Estimates for ideal, clean interfaces

[surrogate r2SCAN+rVV10] Pd (111) on Al-terminated Ta₂AlC (0001) (remark: this method has passed no lab check, and failed one on pairs that react): W_sep = 4.9 J/m^2
[surrogate r2SCAN+rVV10] Pm-3m HfRu (100) on top of Ia-3 Sc₂O₃ (100) (remark: this method failed a lab check: work of separation): W_sep = 1.88 J/m^2
[surrogate r2SCAN+rVV10] Pm-3m TmMg(100) on P6222 TaGe2(10-11): W_sep = 3.25 J/m^2
[surrogate r2SCAN+rVV10] Pd (001) on Nb-terminated NbB₂ (0001) (remark: this method has passed no lab check, and failed one on pairs that react): W_sep = 5.79 J/m^2